Estimates for ideal, clean interfaces

| Formula | Method | Remark | Ideal work of separation [J m-2] |
|---|---|---|---|
| MAX-phase V₂GaC(10-10) on top of tetragonal MgF₂(110) | ML-estimated r2SCAN+rVV10 | this method failed a lab check: work of separation | 0.8 |
| hexagonal Hf(10-10) on top of tetragonal CaMoO₄(101) | ML-estimated r2SCAN+rVV10 | this method failed a lab check: work of separation | 1.8 |
| P4/mmm NbIr(100) on Fd-3m Ge(100) | ML-estimated r2SCAN+rVV10 | this method failed a lab check: work of separation | 3.3 |
| rhombohedral AgScO₂(0001) on top of hexagonal MoS₂(0001) | ML-estimated r2SCAN+rVV10 | - | 1 |
| Rh(001) bonded to SrF₂(110) (fluorite type) | ML-estimated r2SCAN+rVV10 | this method failed a lab check: a work of adhesion's change between two substrates | 0.6 |
| tetragonal BaNb₄O₆(001) on top of tetragonal Ti₅Si₄(001) | ML-estimated r2SCAN+rVV10 | - | 2.1 |
| Pnma TiSi(110) on R-3 ZnSnF6(01-12) | ML-estimated r2SCAN+rVV10 | this method failed a lab check: work of separation | 0.8 |
| Na(110) bonded to Ca-terminated CaSnO₃(010) (orthorhombic perovskite type) | ML-estimated r2SCAN+rVV10 | this method failed a lab check: a work of adhesion's change between two substrates | 0.7 |